Rough figures, taken from calculations and perturbed at random.

Evaluating the binding energy (positive if they attract) (between neutral defects) for In on Hf's site next to S on O's site in monoclinic HfO2 (P21/c) (remark: a level of In_Hf–S_O may be missing) with approximate HSE06 gives 1.86 eV.
Property: binding energy (positive if they attract) (between neutral defects); system: scandium on the hafnium site next to scandium on the hafnium site (Sc_Hf–Sc_Hf) in ordered Hf0.5Zr0.5O2 (Pc, an ordered alloy); approximate HSE06 value: about 0.89 eV.
When silicon on the indium site next to tellurium on the arsenic site (Si_In–Te_As) in CuAu-type In0.5Ga0.5As (an ordered alloy) is treated with approximate HSE06, the binding energy (positive if they attract) (between neutral defects) is about -0.37 eV.
The entry for oxygen on the phosphorus site next to an indium vacancy (O_P–V_In) in zinc-blende InP (F-43m) (remark: O_P–v_In can rearrange into a lower defect; v_In(0) can rearrange into a lower defect; the host may rearrange around v_In(0); v_In can rearrange into a lower defect) records the approximate HSE06 binding energy (positive if they attract) (between neutral defects) as about 2.3 eV.
For the binding energy (positive if they attract) (between neutral defects) for C on S's site next to F on S's site in 2H-MoS2 (P63/mmc), the approximate HSE06 value is about 0.51 eV.
Method: approximate HSE06; property: binding energy (positive if they attract) (between neutral defects); structure: N on O's site next to Si on Ga's site in beta-Ga2O3 (C2/m); value: 2.7 eV.
For a silicon-on-carbon antisite defect next to a fluorine interstitial defect (Si_C–F_i) in 4H-SiC (P63mc), approximate HSE06 gives the binding energy (positive if they attract) (between neutral defects) as about 0.98 eV.
Method: approximate HSE06; property: binding energy (positive if they attract) (between neutral defects); structure: gallium on the silicon site next to vanadium on the silicon site in 4H-SiC; value: 1.6 eV.
